Machine-learning estimates, not calculations

ML-predicted r2SCAN gives Zr(i) in the 0 charge state in 3C-SiC a migration barrier of 1.62 eV.
estimated HSE06 gives the Hf_Zr-P_O complex in monoclinic ZrO2 a binding energy (positive if they attract) (Hf_Zr(0) + P_O(+5) → Hf_Zr–P_O(+5)) of 0.1 eV.
estimated HSE06 gives the Be_Al-Si_Al complex in α-Al2O3 a binding energy of the 0 complex of 0.64 eV.
ML-predicted HSE06 gives a complex of a S_O substitution and yttrium in place of one hafnium atom in monoclinic HfO2 [P21/c] (remark: shallow levels aren't counted) a transition level above valence band (+1/-1) of 2.29 eV.
ML-estimated HSE06 predicts that a nearest-neighbor pair of Zn on the Ga site and substitutional La on the Ga sublattice in wurtzite GaN has a pair binding energy at total charge 0 of 0.56 eV.
surrogate HSE06 predicts that a single Ca atom replacing Al as a nearest neighbour of Te at a site normally held by N in wurtzite AlN [P63mc] (remark: shallow levels aren't counted) has a transition level above valence band (+3/+2) of 0.58 eV.